* tetragonal Sc2W4SnTe (P4/mmm), (112)-oriented surface: ML-r²SCAN work function 3.93 eV
* rhombohedral YCu2Zn2 (R-3): ML-r²SCAN shear modulus 24.6 GPa
* Bi(0001) bonded to TiSi2(010) (C54 type): ML-r²SCAN+rVV10 (remark: this method failed a lab check) work of separation 0.84 J/m²
* monoclinic CuFe2Br8·2H2O (C2/c): ML-r²SCAN+U (remark: without LO-TO splitting) highest zone-center phonon 3266 cm-1
* non-crystalline Fe73Nb19Si8: ML-r²SCAN (remark: a learned potential made the glass) density 7.71 g/cm³
* rhombohedral RbSn2(PO4)3 (R-3), substitutional barium impurity at the rubidium site, in the growth that favours it most: ML-r²SCAN with HSE06 band edges (remark: further charges may be stable) formation energy with Fermi level in mid gap -0.37 eV
* BiOI monolayer in contact with 1T-TaSe2: ML-r²SCAN+rVV10 with HSE06 band edges (remark: this method failed a lab check) electron barrier 0.20 eV
* BiIrS (P213), N on S's site: ML-r²SCAN with HSE06 band edges (remark: further charges may be stable) transition level above valence band (0/-1) 0.61 eV